Rb4AgBa3F12 in P-6m2, hexagonal by ML-HSE -> estimated E_gap 1.9 eV
Sr12AuNb7O32 in P1, triclinic by ML-HSE -> estimated E_gap 2.9 eV
TiNi2Ag4SnO8 in I-4m2 by ML-HSE -> estimated E_gap 1.6 eV
BaVSnO5 in P-1, triclinic by ML-HSE -> estimated E_gap 2.4 eV
Na4TiO4 in P-1 by ML-HSE -> estimated E_gap 4.9 eV
NaGeLaSn(Bi2S6)2 in P1 by ML-HSE -> estimated E_gap 2.2 eV
Na4NpN5 in I4/m, tetragonal by ML-HSE -> estimated E_gap 1.9 eV
Ta3Cu15Se16 in R-3m, rhombohedral by ML-HSE -> estimated E_gap 1.6 eV
Au3PaPu2N6 in C2/m by ML-HSE -> estimated E_gap 0.5 eV
Sn2Ge3ZrO12 in Cmm2 by ML-HSE -> estimated E_gap 3.6 eV
Ba(SSiN)Cl in Cc, monoclinic by ML-HSEsol -> estimated E_gap 4.7 eV
Sr2LaUS6 in P21/c, monoclinic by ML-HSE -> estimated E_gap 2.7 eV